Estimates from a network trained on simulations for possibly hypothetical materials (not calculations):

With ML-r²SCAN+U, we obtain for Fr2CuMnCl6 (I4/m) an electron mass m* in the basal (ab) plane of 1.40 m₀.

With ML-r²SCAN+U, we obtain for BaMn(SeO4)2 (P321) an electron mass m* in the basal (ab) plane of 0.54 m₀.

Calculations on NaBiNi2O4 (I-4m2) with ML-r2SCAN yield an electron mass m* in the basal (ab) plane of 0.39 m₀.

Calculations on Te3Se4N2O18 (R3) with ML-r²SCAN+rVV10 yield an electron mass m* in the basal (ab) plane of 4.1 m₀.

With ML-r²SCAN+rVV10, we obtain for AuCdNpCl6 (P312) an electron mass m* in the basal (ab) plane of 22.2 m₀.

Calculations on RbTlAg2Te2 (P-3m1) with ML-r²SCAN+rVV10 yield an electron mass m* in the basal (ab) plane of 0.097 m₀.

Calculations on Mn2Tl4SbBr11 (R3m) with ML-r²SCAN+U+rVV10 yield an electron mass m* in the basal (ab) plane of 0.73 m₀.

Calculations on yttrium chloride (P63/m) with ML-r²SCAN+rVV10 yield an electron mass m* in the basal (ab) plane of 3.2 m₀.

With ML-r2SCAN, we obtain for Cs2La2Ti3O10 (I4/mmm) an electron mass m* in the basal (ab) plane of 0.41 m₀.

Calculations on Rb3La3HfTe8 (R-3m) with ML-r²SCAN+rVV10 yield an electron mass m* in the basal (ab) plane of 0.50 m₀.

Calculations on FrNiNO4 (R-3) with ML-r²SCAN+U yield an electron mass m* in the basal (ab) plane of 5.0 m₀.

Calculations on calcium borohydride (I-42d) with ML-r2SCAN yield an electron mass m* in the basal (ab) plane of 1.02 m₀.

With ML-r²SCAN+U, we obtain for Ba3Bi2SeO9 (P63mc) an electron mass m* in the basal (ab) plane of 0.76 m₀.

Calculations on LiNa2AsO4 (I-4) with ML-r2SCAN yield an electron mass m* in the basal (ab) plane of 0.54 m₀.

With ML-r2SCAN, we obtain for TlV3O6(SeO3)2 (P63) an electron mass m* in the basal (ab) plane of 9.6 m₀.

With ML-r2SCAN, we obtain for K2HfV2O8 (P-3) an electron mass m* in the basal (ab) plane of 1.97 m₀.